Calculated results with some random noise added

Within approximate HSE06, F on the O site paired with Hf on the La site in hexagonal La2O3 [P-3m1] is found to have a +1/-1 level below the conduction band minimum of 0.68 eV.
B on Mg's site next to interstitial H in MgO [Fm-3m] was studied in approximate HSE06 (remark: at or just beyond a band edge in HSE06), where its transition level below conduction band (0/-2) equals -0.43 eV.
B on Si's site in sinoite (Si2N2O) was studied in approximate HSE06, where its 0/-1 thermodynamic level below the CBM equals 5.48 eV.
Within approximate HSE06, a N_O substitution in HfO2 [Pca21] (remark: the host may rearrange around N_O(+7); N_O(+7) may not be converged; the host may rearrange around N_O(+5); N_O(+5) may not be converged) is found to have a depth of the +7/+5 level below the CBM of 5.48 eV.
Li in place of one Al atom next to a V_N vacancy in wurtzite AlN [P63mc] was studied in approximate HSE06, where its +2/+1 transition level relative to the CBM (downward) equals 5.3 eV.
Within approximate HSE06, the V_Ga-V_O pair in crystalline InGaZnO4, with Ga and Zn ordered in rows (remark: the host may rearrange around v_Ga–v_O(+2); a lower state of v_Ga–v_O(+2) may be missing) is found to have a depth of the +2/0 level below the CBM of 1.74 eV.
Within approximate HSE06, a complex of the O vacancy and a vacant O site in monoclinic ZrO2 is found to have a depth of the +3/+2 level below the CBM of 1.79 eV.
The 1NN complex of one Ge atom in place of a host Al atom with a vacant Al site in α-Al2O3 [R-3c] was studied in approximate HSE06 (remark: Ge_Al–v_Al can rearrange into a lower defect), where its 0/-1 thermodynamic level below the CBM equals 7.17 eV.
Within approximate HSE06, the Be_Si-Sc_Si pair in 4H-SiC (remark: Be_Si–Sc_Si can rearrange into a lower defect) is found to have a CBM-referenced depth of ε(0/-1) of 2.39 eV.
Within approximate HSE06, the Al-on-Si substitution immediately neighbouring substitutional Zr on the Si site in alpha-quartz SiO2 [P3221] is found to have a CBM-referenced depth of ε(0/-1) of 6.1 eV.
The H interstitial in the first coordination shell of the Si-on-In substitution in ZB InP was studied in approximate HSE06, where its +2/0 thermodynamic level below the CBM equals 0.38 eV.
Within approximate HSE06, the P_N substitutional defect in the first coordination shell of Mn at a site normally held by Ga in wurtzite GaN [P63mc] is found to have a +1/0 transition level relative to the CBM (downward) of 2.06 eV.
B in place of one Si atom beside an Al atom occupying a Si site in beta-Si3N4 was studied in approximate HSE06, where its distance of the -1/-2 level below the conduction band equals 3.78 eV.